# Estimates from a network trained on simulations for known or invented materials (not calculations)

amorphous Si47Mg36Al17 oxide by ML-r2SCAN+rVV10 (remark: a learned potential made the glass) → volumetric mass density 2.73 g/cm³
amorphous Al0.46Si0.42Nb0.12O1.16N0.45 by ML-r2SCAN+rVV10 (remark: a learned potential made the glass) → volumetric mass density 3.24 g/cm³
amorphous Si0.72La0.28O0.49N0.91 by ML-r2SCAN+rVV10 (remark: a learned potential made the glass) → volumetric mass density 4.17 g/cm³
amorphous Si83N13W4 oxynitride with 66% N by ML-r2SCAN+rVV10 (remark: a learned potential made the glass) → volumetric mass density 3.41 g/cm³
amorphous WO3-Al2O3-P2O5-SiO2 (molar ratio 49.3:20:13.3:17.3) by ML-r2SCAN+rVV10 (remark: a learned potential made the glass) → volumetric mass density 3.90 g/cm³
amorphous S52Si23Se13Te12 by ML-r2SCAN+rVV10 (remark: a learned potential made the glass) → volumetric mass density 2.74 g/cm³
Ti75Ga17As8 glass by ML-r2SCAN+rVV10 (remark: a learned potential made the glass) → volumetric mass density 5.07 g/cm³
amorphous La62Ni38 oxynitride with 40% N by ML-r2SCAN+rVV10 (remark: a learned potential made the glass) → volumetric mass density 6.15 g/cm³
amorphous ZnO-Ga2O3-HfO2 (molar ratio 47.9:19.8:32.3) by ML-r2SCAN+rVV10 (remark: a learned potential made the glass) → volumetric mass density 6.68 g/cm³
Ta83B11Co6 glass by ML-r²SCAN (remark: a learned potential made the glass) → volumetric mass density 15.49 g/cm³
amorphous ZrO2-WO3-BaO-Lu2O3 (molar ratio 52.6:28.4:13.7:5.3) by ML-r2SCAN+rVV10 (remark: a learned potential made the glass) → volumetric mass density 6.04 g/cm³
amorphous Si0.93Zr0.07O1.11N0.6 by ML-r2SCAN+rVV10 (remark: a learned potential made the glass) → volumetric mass density 2.78 g/cm³
amorphous Si46Y33B21 oxide by ML-r2SCAN+rVV10 (remark: a learned potential made the glass) → volumetric mass density 3.36 g/cm³
amorphous Ge63S27Se10 by ML-r2SCAN+rVV10 (remark: a learned potential made the glass) → volumetric mass density 4.33 g/cm³
amorphous Zr0.52Si0.48O0.8N0.8 by ML-r2SCAN+rVV10 (remark: a learned potential made the glass) → volumetric mass density 4.39 g/cm³
Fe77Ba17Co6 glass by ML-r²SCAN (remark: a learned potential made the glass) → volumetric mass density 6.31 g/cm³
amorphous SiO2-P2O5-Ga2O3 (molar ratio 80.2:16.8:3) by ML-r2SCAN+rVV10 (remark: a learned potential made the glass) → volumetric mass density 2.38 g/cm³
amorphous Ti52Nb18La16B14 oxide by ML-r2SCAN+rVV10 (remark: a learned potential made the glass) → volumetric mass density 4.39 g/cm³
amorphous Cu54Si20Zr17B9 by ML-r²SCAN (remark: a learned potential made the glass) → volumetric mass density 6.98 g/cm³
amorphous Te32S31As19Ge18 by ML-r2SCAN+rVV10 (remark: a learned potential made the glass) → volumetric mass density 4.27 g/cm³
amorphous Lu2O3-ZnO-Ga2O3 (molar ratio 30.5:58.2:11.3) by ML-r2SCAN+rVV10 (remark: a learned potential made the glass) → volumetric mass density 7.39 g/cm³
amorphous TiO2-Al2O3-SiO2 (molar ratio 70.7:10.5:18.8) by ML-r2SCAN+rVV10 (remark: a learned potential made the glass) → volumetric mass density 3.45 g/cm³
amorphous Nb0.5Sr0.35Hf0.11La0.04O0.98N0.6 by ML-r2SCAN+rVV10 (remark: a learned potential made the glass) → volumetric mass density 5.35 g/cm³
amorphous Fe58B13Co29 by ML-r²SCAN (remark: a learned potential made the glass) → volumetric mass density 7.79 g/cm³
amorphous Si55Bi45 oxynitride with 38% N by ML-r2SCAN+rVV10 (remark: a learned potential made the glass) → volumetric mass density 5.64 g/cm³
amorphous S75Ge20Ga5 by ML-r2SCAN+rVV10 (remark: a learned potential made the glass) → volumetric mass density 2.54 g/cm³
amorphous Si0.68Al0.32O1.29N0.36 by ML-r2SCAN+rVV10 (remark: a learned potential made the glass) → volumetric mass density 2.67 g/cm³
amorphous GeO2/TiO2-doped ZrO2 (3 mol% GeO2 and 3 mol% TiO2) by ML-r2SCAN+rVV10 (remark: a learned potential made the glass) → volumetric mass density 5.45 g/cm³
amorphous Ta53Se43Bi4 by ML-r2SCAN+rVV10 (remark: a learned potential made the glass) → volumetric mass density 10.85 g/cm³
amorphous As12S59Sb29 by ML-r2SCAN+rVV10 (remark: a learned potential made the glass) → volumetric mass density 3.87 g/cm³
amorphous Ta2O5-SiO2-PbO (molar ratio 25.8:42.8:31.4) by ML-r2SCAN+rVV10 (remark: a learned potential made the glass) → volumetric mass density 6.14 g/cm³
amorphous Si36Ga34Te30 by ML-r2SCAN+rVV10 (remark: a learned potential made the glass) → volumetric mass density 4.62 g/cm³